# Learned estimates of DFT results for possibly hypothetical materials (not simulated directly)

Task: estimate the ML-r2SCAN result for Hf3AlB8 in P6/mmm.
Answer: smallest eigenvalue of the unscreened plasma frequency tensor 4.02 eV

Q: What does ML-r2SCAN give for Cu6IrSb in P4/mmm?
A: The smallest eigenvalue of the unscreened plasma frequency tensor is 5.27 eV.

Q: What does ML-r2SCAN give for LaAg3Al4 in P4/mmm?
A: The smallest eigenvalue of the unscreened plasma frequency tensor is 4.02 eV.

Q: What does ML-r²SCAN+rVV10 give for La5PtTe4 in I4/mmm?
A: The smallest eigenvalue of the unscreened plasma frequency tensor is 1.54 eV.

Q: What does ML-r2SCAN give for Sr3AgSb3 in C2/m?
A: The smallest eigenvalue of the unscreened plasma frequency tensor is 0.71 eV.

Q: What does ML-r2SCAN give for ScPt2B2 in C2/c?
A: The smallest eigenvalue of the unscreened plasma frequency tensor is 2.62 eV.

Task: estimate the ML-r2SCAN result for TiAg5Hg in P2_1/m.
Answer: smallest eigenvalue of the unscreened plasma frequency tensor 2.73 eV

Task: estimate the ML-r2SCAN result for MnCo3B4 in Pmm2.
Answer: smallest eigenvalue of the unscreened plasma frequency tensor 2.72 eV

Task: estimate the ML-r2SCAN result for AgPt2B4 in Immm.
Answer: smallest eigenvalue of the unscreened plasma frequency tensor 3.08 eV

Q: What does ML-r2SCAN give for CaAg2TiAs in P4/nmm?
A: The smallest eigenvalue of the unscreened plasma frequency tensor is 1.41 eV.

Task: estimate the ML-r2SCAN result for AgGa5As4 in I4/mmm.
Answer: smallest eigenvalue of the unscreened plasma frequency tensor 3.76 eV

Q: What does ML-r2SCAN give for PtAu2 in R-3m?
A: The smallest eigenvalue of the unscreened plasma frequency tensor is 6.41 eV.

Task: estimate the ML-r2SCAN result for Cu3ZnAl2 in P-3m1.
Answer: smallest eigenvalue of the unscreened plasma frequency tensor 7.25 eV

Q: What does ML-r2SCAN give for Pd9Li3B5 in P-62m?
A: The smallest eigenvalue of the unscreened plasma frequency tensor is 3.00 eV.

Task: estimate the ML-r2SCAN result for Y6Mg3AlGe2 in Fm-3m.
Answer: smallest eigenvalue of the unscreened plasma frequency tensor 2.20 eV

Q: What does ML-r2SCAN give for NbAuAl in Cmcm?
A: The smallest eigenvalue of the unscreened plasma frequency tensor is 3.23 eV.